Surrogate-model predictions

At the surrogate HSE06 level, the Al_Hf-Li_Zr complex in HfZrO4 (space group Pc) (an ordered alloy) shows a pair binding energy at total charge -2 of 0.71 eV.
According to ML-predicted HSE06, the nearest-neighbour pair of the C-on-Cd substitution and interstitial F in zinc-blende CdTe (remark: shallow levels aren't counted) has a ε(+1/-1) above the valence band maximum of 1.23 eV.